Neural-network predictions for materials that may not exist.

- Sr3Ir2Au3 in #189: ML-DFT-r2SCAN product of resistivity and electron mean free path along the most favourable axis 19.6 ×10⁻¹⁶ Ω m²
- Ta3NbMo4 in #123: ML-DFT-r2SCAN product of resistivity and electron mean free path along the most favourable axis 6.65 ×10⁻¹⁶ Ω m²